ML-r²SCAN+rVV10 with HSE06 band edges predicts that Ga(010) bonded to CaF2(110) has an n-type barrier height of 4.18 eV.
ML-r²SCAN+rVV10 with HSE06 band edges gives AgMg(110) bonded to tetragonal zirconia-type ZrO2(001) an n-type barrier height of 0.82 eV.
ML-r²SCAN+rVV10 with HSE06 band edges gives RuAl(110) bonded to BaO-terminated BaZrO3(001) an n-type barrier height of 1.66 eV.
ML-r²SCAN+rVV10 with HSE06 band edges predicts that CoAl(110) bonded to baddeleyite-type ZrO2(001) has an n-type barrier height of 1.26 eV.